Estimates, from a fitted model

# ML-estimated compression modulus [GPa]; ML-estimated hardness [HV]; ML-estimated mean atomic volume [Å³ per atom]
BaGeSb2: 37.7, 280, 33
Mg0.38Cd0.62Te: 39.2, 93, 33
MgRh3O8: 202, 1248, 10.5
K5Bi3: 16.7, 78, 42
Li2Ca3H8S8: 25.7, 163, 16.4
PdH5N3: 20.9, 160, 9.1
Na3GaB2O6: 62, 440, 11.3
NdCO3F: 105, 434, 12.0
CuRu4Ni12: 218, 227, 11.7
BiCrWO6: 130, 724, 12.3
Ba0.92Ni4Sb5.39Si6.61: 97, 742, 19.4
KAl3H10: 27.1, 375, 11.0
VB12: 228, 3374, 7.4
PRuO4: 97, 1268, 11.2
SiGeNi2: 155, 349, 12.7
F6I2Pd: 16.8, 210, 18.0
TiB4: 239, 3649, 8.2
YbSe6: 22.6, 113, 27
LiBTe2 (Fm-3m): 33.9, 328, 23
Na(OsSb3)4: 106, 455, 23
Ba2ZnP2: 42.6, 311, 29
La2RuCoS6: 81, 401, 19.7
Ir0.16Rh0.84: 281, 118, 13.8
LaCrP3: 105, 634, 18.2